However they are worded, all statements below give machine-learned estimates of the named method's results, not calculations or measurements. Some random noise has been added.

What does ML-estimated hybrid DFT (HSE06) give for the binding energy (positive if they attract) (between neutral defects) of the phosphorus-niobium pair (P_S–Nbᵢ) in 2H-moly disulfide? 2.50 eV.
Evaluating the E<sub>bind</sub> (energy released on pairing) for neutral defects for a defect pair of a tungsten monovacancy and the scandium interstitial (V<sub>W</sub>–Sc<sub>i</sub>) in 2H-tungsten diselenide (P6<sub>3</sub>/mmc) with ML-estimated hybrid DFT (HSE06) gives 4.2 eV.
For reference, the ML-estimated hybrid DFT (HSE06) Eb for neutral pair from neutral constituents (positive if bound) for a complex of Pd replacing Sn and interstitial O in rutile tin dioxide is 0.4 eV.
Question: For a silicon–nickel defect pair (Si<sub>Al</sub>–Ni<sub>i</sub>) in θ-Al<sub>2</sub>O<sub>3</sub>, what is the pairing energy (neutral pair from neutral constituents, > 0 is attractive) in ML-estimated hybrid DFT (HSE06)? Answer: 0.7 eV.
If ML-estimated hybrid DFT (HSE06) is used for the Ca–Sn complex (Ca_Ge–Sn_Ge) in tetragonal GeO2, the resulting binding energy of the complex for neutral defects (positive if bound) is 0.1 eV.
The ML-estimated hybrid DFT (HSE06) functional places the E<sub>b</sub> (neutral defects, positive means attraction) for a N–Ru defect pair (N<sub>O</sub>–Ru<sub>i</sub>) in antiferrodistortive STO at 2.9 eV.
